Rough figures, taken from calculations and perturbed at random.

Approximate r2SCAN | Sr-doped Cu at 700 K | minimum segregation energy | about -2.4 eV
Within approximate r2SCAN, the minimum segregation energy for Bi in Ta at 700 K comes to -0.52 eV.
Method: approximate r2SCAN; property: minimum segregation energy; structure: Ta-doped Co at 700 K; value: about -1.13 eV.
The table lists the approximate r2SCAN minimum segregation energy for Na-doped Ru at 800 K as about -0.97 eV.
For the minimum segregation energy of Li-doped Mo at 600 K, approximate r2SCAN yields about -0.9 eV.
Based on approximate r2SCAN, the minimum segregation energy for Sr in Pd at 400 K is estimated at -1.6 eV.
